## InKO2 (No. 194), temperature: 300 K
ML-DFT (r2SCAN) results
median group velocity vg of the heat carriers: 2.99 km s⁻¹

## La4Ni3O12 (C2/m)
ML-DFT (r2SCAN) results
band center of the strongest IR absorption: 489 cm-1

## CrTa2O4 (No. 76)
ML-r²SCAN+U shifted to the HSE06 gap results
refractive index nc at 589 nm: 3.41

## YRu2Sb2 (I4/mmm)
ML-DFT (r2SCAN) results
imaginary part of the dielectric constant due to interband transitions at 2 eV: 14.3

## Cs3(SeO4)F (I4/mcm)
ML-DFT (r2SCAN) results
c-axis electron effective mass: 0.54 m0

## Ge2AlTcO6 (R-3m)
ML-r²SCAN shifted to the HSE06 gap results
n(E ⊥ c) at 589 nm: 2.30

## Al2CaSe4 (No. 82)
ML-r²SCAN+rVV10 results
C13: 27 GPa

## Zr4ReB8TeWN (P3)
ML-DFT (r2SCAN) results
K/G: 1.40

## AlCu5Pt2 (No. 55)
ML-DFT (r2SCAN) results
magnitude of the spin polarization at the Fermi level: 2.9 %

## NiZr2GeSi (No. 12)
ML-DFT (r2SCAN) results
minimum unscreened plasma energy over polarizations: 2.48 eV

## AcCd2RbF8 (No. 119)
ML-r²SCAN+SOC results
spin-orbit-induced spin splitting in the valence band: 1.70 meV

## Ga2PtFeO6 (No. 2)
ML-r²SCAN+U results
maximum local moment m_max: 3.45 μB